Estimated by a model fitted to DFT

Formula; Case; Theory; Remark; Result
monoclinic zirconium oxide; Fᵢ-C_Zr pair; ML-HSE06; shallow levels aren't counted; acceptor ionization energy (-/0) 1.38 eV
baddeleyite-type hafnium dioxide; Va_Hf-Al_Hf pair; ML-estimated HSE06; shallow levels aren't counted; (5-/3-) CTL above the VBM 2.46 eV
3C-carborundum; Mnᵢ-Bi_C pair; ML-estimated HSE06; shallow levels aren't counted; (+/2+) CTL above the VBM 1.31 eV